Approximate values from a learned model for real and hypothetical materials (not simulated directly)

BiMgTi(PO4)3 (space group R3c) | ML-r2SCAN meta-GGA | incompressibility 119 GPa
Ga2 Pt1 Rh8 Si4 Zn4 (space group P4/mmm, No. 123) | ML-r2SCAN meta-GGA | incompressibility 206 GPa
Cu2 O6 Sn1 Ti1 (space group Fm-3m, No. 225) | ML-r2SCAN meta-GGA | incompressibility 224 GPa
C2H3BF4LiN (space group P21/c) | ML-r2SCAN+rVV10 | incompressibility 16.4 GPa
La1 Mg2 Pd2 (space group I4/mmm, No. 139) | ML-r2SCAN meta-GGA | incompressibility 72 GPa
Fe1 Hg4 Lu4 Mn3 O20 Sc4 (space group Cm, No. 8) | ML-r2SCAN+U | incompressibility 132 GPa
Ag5 Ga3 Zn6 (space group R-3c, No. 167) | ML-r2SCAN meta-GGA | incompressibility 88 GPa
Cr12 P7 (space group Pmn21, No. 31) | ML-r2SCAN meta-GGA | incompressibility 101 GPa